Surrogate-model predictions

Within ML-estimated r2SCAN+rVV10, zirconium carbide (100) on BaAg₅(10-10) is found to have a work of separation of 1.41 J/m2.
nickel disilicide (111) on Ca₄P₂O(001) was studied in ML-estimated r2SCAN+rVV10 (remark: this method failed a lab check: work of separation), where its work of separation equals 1.03 J/m2.
Within ML-estimated r2SCAN+rVV10, YZn(100) on rubidium hexachloroplatinate (111) (remark: this method failed a lab check: work of separation) is found to have a work of separation of 2.46 J/m2.
the lanthanum oxyorthosilicate (−101)–iridium(111) interface was studied in ML-estimated r2SCAN+rVV10 (remark: this method failed a lab check: a work of adhesion's change between two substrates), where its work of separation equals 1.27 J/m2.
Within ML-estimated r2SCAN+rVV10, vanadium dihydride (110) on iron(100) is found to have a work of separation of 4.08 J/m2.
Within ML-estimated r2SCAN+rVV10, cesium auride (110) on neodymium aluminate (11-20) is found to have a work of separation of 0.56 J/m2.
Cu₃Al(021) on actinium(111) was studied in ML-estimated r2SCAN+rVV10, where its work of separation equals 2.47 J/m2.
CaGeN₂(001) on calcium peroxide (001) was studied in ML-estimated r2SCAN+rVV10, where its work of separation equals 0.92 J/m2.
Within ML-estimated r2SCAN+rVV10, zirconium silicon sulfide (001) on Y₃TaO₇(100) (remark: this method failed a lab check: work of separation) is found to have a work of separation of 0.6 J/m2.
Within ML-estimated r2SCAN+rVV10, lanthanum tristannide (100) on tetragonal zirconia(100) (remark: this method failed a lab check: work of separation) is found to have a work of separation of 1.08 J/m2.
hexagonal niobium nitride (10-12) on dimolybdenum carbide (101) was studied in ML-estimated r2SCAN+rVV10, where its work of separation equals 4.78 J/m2.
Within ML-estimated r2SCAN+rVV10, LuPd(100) on calcium(111) is found to have a work of separation of 2.44 J/m2.
Within ML-estimated r2SCAN+rVV10, Co₂MnAl(110) on CaIn₂P₂(10-10) (remark: this method failed a lab check: work of separation) is found to have a work of separation of 1.52 J/m2.
Ta₅B₆(010) on dimolybdenum boride (101) was studied in ML-estimated r2SCAN+rVV10, where its work of separation equals 5.76 J/m2.
Within ML-estimated r2SCAN+rVV10, vanadium nitride (100) on lead zirconate (011) (remark: this method failed a lab check: work of separation) is found to have a work of separation of 0.92 J/m2.
MgPd(110) on thallium fluoride (100) was studied in ML-estimated r2SCAN+rVV10 (remark: this method failed a lab check: work of separation), where its work of separation equals 0.72 J/m2.